LaYO2Te [I4mm], temperature: 300 | ML-r²SCAN | mean lattice thermal conductivity with one isotope of each element at 300 K by the Boltzmann equation in r2SCAN 5.4 W/(m K)
manganese metal (Mn) [I-43m], isolated Ru impurity | ML-r²SCAN | heat of solution from its element -0.70 eV
Ni3Sn4 on InAs(110) | ML-r²SCAN | interface energy 0.78 J/m²
Cu8Ir3Pd2 [C2/m], (131) surface | ML-r²SCAN | work function 5.02 eV